Output of a DFT surrogate for known or invented materials (not calculations):

| formula | theory | interface energy [J/m²] |
|---|---|---|
| MoNi3 contact on InP(100) | ML-r2SCAN | 0.20 |
| VIr3 contact on β-Ga2O3(001) | ML-r2SCAN | 2.30 |
| LaZn4 on AlP(110) | ML-r2SCAN | 0.32 |
| PdSn contact on CdSe(10-10) | ML-r2SCAN | 0.80 |